Surrogate-model predictions

When tetragonal MnPd(101)/stannite Ag$_{2}$ZnSnS$_{4}$(001) is calculated with ML-predicted r²SCAN+rVV10 (remark: this method failed a lab check: work of separation), the ideal work of separation is 1.61 J m⁻².
We ran ML-predicted r²SCAN+rVV10 on tetragonal CaMoO$_{4}$(001)/tetragonal Ba$_{4}$Sb$_{2}$O(001) and found that its ideal work of separation is 0.69 J m⁻².
We ran ML-predicted r²SCAN+rVV10 on L12 ThRh$_{3}$(111)/rhombohedral Bi(01$\bar{1}$2) and found that its ideal work of separation is 2.42 J m⁻².
We ran ML-predicted r²SCAN+rVV10 on cubic CoSi$_{2}$(111)/orthorhombic W$_{2}$C(111) and found that its ideal work of separation is 4.12 J m⁻².
When marcasite-type CuSe$_{2}$(010)/orthorhombic ZrSi(010) is calculated with ML-predicted r²SCAN+rVV10, the ideal work of separation is 1.46 J m⁻².
When cubic Laves phase ZrW$_{2}$(110)/hexagonal Mg(10$\bar{1}$0) is calculated with ML-predicted r²SCAN+rVV10, the ideal work of separation is 2.84 J m⁻².
When perovskite Ti$_{3}$AlN(111)/cementite-type Cr$_{3}$C(010) is calculated with ML-predicted r²SCAN+rVV10, the ideal work of separation is 5.2 J m⁻².
We ran ML-predicted r²SCAN+rVV10 on P42/mnm MoO2(100) on R-3m Bi(01-12) and found that its ideal work of separation is 0.46 J m⁻².